Estimates, from a fitted model

Columns: ML-estimated bulk modulus [gigapascals]; ML-estimated mean atomic volume [Å^3]; ML-estimated highest zone-center phonon frequency [cm⁻¹]
lanthanum carbide La<sub>4</sub>C<sub>3</sub> | 54 23.5 509
bismuth yttrium ruthenium oxide Bi<sub>1.86</sub>Y<sub>0.06</sub>Ru<sub>2</sub>O<sub>6.88</sub> | 181 12.22 671
ytterbium copper iridium oxide Yb<sub>4</sub>CuIr<sub>4</sub>O<sub>15</sub> | 200 11.78 691
KS2 | 16.0 27.5 516
indium chromium sulfide InCrS<sub>3</sub> | 64 19.48 377
Ca0.87Fe0.13S | 62 22.8 320
intermetallic FeAlCu<sub>2</sub> | 131 12.45 307
yttrium antimonide Y<sub>7</sub>Sb<sub>10</sub> | 63 27.5 188
tantalum niobium aluminum oxide TaNbAl<sub>2</sub>O<sub>8</sub> (P4<sub>2</sub>/mnm) | 217 10.28 906
intermetallic Co<sub>0.06</sub>Rh<sub>0.94</sub> | 265 13.66 240
gallium silicide Ga<sub>13</sub>Si<sub>2</sub> | 62 18.80 279
praseodymium silver phosphide PrAgP<sub>2</sub> | 89 20.2 301
Fe<sub>3</sub>C<sub>0.7</sub>N<sub>0.4</sub> (P6<sub>3</sub>22) | 182 9.93 783
Cu2O4Tm | 160 10.83 658
Ba<sub>0.2</sub>Sr<sub>0.8</sub>B<sub>2</sub>C<sub>2</sub> | 102 12.13 1341
europium iron tin germanide Eu<sub>0.95</sub>Fe<sub>4</sub>Sn<sub>6</sub>Ge<sub>6</sub> | 87 18.60 260
Li3AlCl6 (No. 148) | 27.0 19.50 426
Tb2Zr2Al3P9O34 | 86 13.33 1258
Al1.29Co1.71O4 (Fd-3m) | 221 9.45 724
lutetium yttrium fluoride Lu<sub>0.33</sub>Y<sub>0.67</sub>F<sub>3</sub> (Pnma) | 98 12.41 531
zinc iron oxide Zn<sub>1.38</sub>Fe<sub>1.62</sub>O<sub>4</sub> | 182 10.62 649
K2NdPb4SBr11 | 19.1 31.7 215
O<sub>0.9</sub>S<sub>0.1</sub> | 6.7 15.50 1763
zinc hydride (ZnH<sub>2</sub>) (P4<sub>2</sub>/mnm) | 30.2 10.75 1821